Estimates from a network trained on simulations for materials that may not exist:

When the Ge–Si antisite pair in monoclinic GeSiTi2 [#11] (charge: 0) is calculated with ML-r2SCAN, the total energy change on exchanging the positions of two nearby atoms is 0.07 eV.
When the Pt–Nb antisite pair in cubic Nb3Pt [#223] (charge: 0) is calculated with ML-r2SCAN, the total energy change on exchanging the positions of two nearby atoms is 0.72 eV.
When the N–C antisite pair in monoclinic C7H8ClNO3S [#9] (charge: 0) is calculated with ML-r2SCAN, the total energy change on exchanging the positions of two nearby atoms is 0.32 eV.
When the V–Ti antisite pair in orthorhombic AgO5TiV [#62] (charge: 0) is calculated with ML-r2SCAN, the total energy change on exchanging the positions of two nearby atoms is 1.19 eV.